Estimated by a model fitted to DFT

{"formula": "monoclinic HfO2", "case": "Lu-N pair (Lu_Hf–N_i)", "xc": "ML-estimated HSE", "remark": "shallow levels aren't counted", "(-/2-) charge transition level above the VBM [eV]": 2.87}
{"formula": "4H-SiC", "sg": "P63mc", "case": "interstitial F next to interstitial Li", "xc": "ML-HSE", "remark": "shallow levels aren't counted", "(2+/0) charge transition level above the VBM [eV]": 0.56}